Estimates from a network trained on simulations for materials that may not exist (not simulated directly):

ML-DFT-r2SCAN gives niobium vanadium germanide (Nb3V3Ge2) (R32) a ħω_p of 2.96 eV.

an ML model of the study of a defect (r2SCAN+rVV10, against HSE06's band edges, with one trapped carrier's self-interaction removed) predicts that Li at an interstitial site (Li_i) in SSeSi (P2_1/c) (remark: further charges may be stable) has an E_f(defect) at E_F = (E_V + E_C)/2 for the most favorable chemical potentials of 0.64 eV.